Estimates, from a fitted model

For each compound: ML-estimated Poisson's ratio σ; ML-estimated volume modulus [GPa]; ML-estimated Debye temperature θ_D [K]
HgCS5H2 | 0.31 13 160
LuCu | 0.29 80 250
Ga(FeO)2 | 0.33 150 420
Zr0.3Ti0.7Si0.94 | 0.21 150 610
K5Mg2Cl9 | 0.28 22 250
Ti3AlO (Pm-3m) | 0.30 150 450
NaCsN2O6 (C2/m, #12) | 0.31 20 230
Ti3Si0.38Ge0.62C2 | 0.20 170 730